Estimated by a model fitted to DFT

[estimated r2SCAN+rVV10] TiW (100) [bcc (100)] on BaI2 (001) (remark: this method failed a lab check: work of separation): work of separation = 0.83 J/m²
[estimated r2SCAN+rVV10] Ba2SnO4 (001) on K2PtCl6 (100): work of separation = 0.29 J/m²
[estimated r2SCAN+rVV10] HoHg (110) on rhombohedral LaAlO3 (10-14) (remark: this method failed a lab check: work of separation): work of separation = 2.09 J/m²
[estimated r2SCAN+rVV10] Th (110) on SrCO3 (001) (remark: this method failed a lab check: work of separation): work of separation = 1.31 J/m²
[estimated r2SCAN+rVV10] ScB12 (111) on MoSi2 (110): work of separation = 4.23 J/m²
[estimated r2SCAN+rVV10] Cmcm ScGe(010) on I41md NbP(001): work of separation = 2.94 J/m²
[estimated r2SCAN+rVV10] δ-NbN (100) on AgTaF6 (001) (remark: this method failed a lab check: work of separation): work of separation = 0.84 J/m²
[estimated r2SCAN+rVV10] Sn (100) on ZnO (0001)B (remark: this method failed a lab check: work of separation): work of separation = 1.46 J/m²
[estimated r2SCAN+rVV10] NiAl (110) on cubic TaN (100): work of separation = 2.37 J/m²
[estimated r2SCAN+rVV10] Fm-3m Ir(100) on P21/c NdSe2(100) (remark: this method failed a lab check: work of separation): work of separation = 2.36 J/m²
[estimated r2SCAN+rVV10] Fe (110) on BiInO3 (100) (remark: this method failed a lab check: work of separation): work of separation = 2.43 J/m²
[estimated r2SCAN+rVV10] Zr (0001)/B-ended aluminium diboride-structured VB2 (0001) (remark: this method has passed no lab check, and failed one on pairs that react): work of separation = 5.92 J/m²
[estimated r2SCAN+rVV10] HfIr3 (100) on HoMg (100): work of separation = 4.75 J/m²
[estimated r2SCAN+rVV10] LaMg2 (100) on Ta3AlC2 (0001): work of separation = 2.76 J/m²
[estimated r2SCAN+rVV10] V2GaC (0001) on cubic HfO2 (110) (remark: this method failed a lab check: work of separation): work of separation = 2.56 J/m²
[estimated r2SCAN+rVV10] InGaO3 (0001) on Ca4Bi2O (001): work of separation = 0.97 J/m²
[estimated r2SCAN+rVV10] Zn (0001)/fluorite-structured CeO2 (110) (remark: this method failed a lab check: a work of adhesion's change between two substrates): work of separation = 1.31 J/m²
[estimated r2SCAN+rVV10] P3121 BeF2(10-11) on F-43m GaAs(110): work of separation = 0.28 J/m²
[estimated r2SCAN+rVV10] P-4m2 AlInAs2(100) [zincblende (110)] on Pna21 MgSiN2(010): work of separation = 1.23 J/m²
[estimated r2SCAN+rVV10] Ca (110) on Sc5Si3 (10-10): work of separation = 1.61 J/m²
[estimated r2SCAN+rVV10] Tl2PtCl6 (110) on BaSnO3 (110): work of separation = 0.43 J/m²
[estimated r2SCAN+rVV10] SrGa4 (101) on Co2FeAl (100): work of separation = 3.34 J/m²
[estimated r2SCAN+rVV10] Mo (111) on RbLuS2 (10-14) (remark: this method failed a lab check: work of separation): work of separation = 1.39 J/m²
[estimated r2SCAN+rVV10] V (110) on GaSb (110) (remark: this method failed a lab check: work of separation): work of separation = 2.76 J/m²
[estimated r2SCAN+rVV10] Y4C5 (100) on RbYS2 (0001) (remark: this method failed a lab check: work of separation): work of separation = 0.19 J/m²
[estimated r2SCAN+rVV10] I4/mcm CuAl2(101) on Pm-3m TbHg(110): work of separation = 2.18 J/m²
[estimated r2SCAN+rVV10] cubic SrZrO3 (100) on Sr4As2O (001): work of separation = 1.34 J/m²
[estimated r2SCAN+rVV10] Zr5Al3C (0001) on Mo2GaC (0001): work of separation = 4.89 J/m²
[estimated r2SCAN+rVV10] TiIr3 (100) on PaAs2 (001): work of separation = 4.57 J/m²
[estimated r2SCAN+rVV10] Pd5B2 (100) on monoclinic MoO2 (010): work of separation = 1.41 J/m²
[estimated r2SCAN+rVV10] SrSn (111) on NaLuS2 (10-14) (remark: this method failed a lab check: work of separation): work of separation = 0.63 J/m²
[estimated r2SCAN+rVV10] Ni2Si (001) on ScSe (100): work of separation = 2.26 J/m²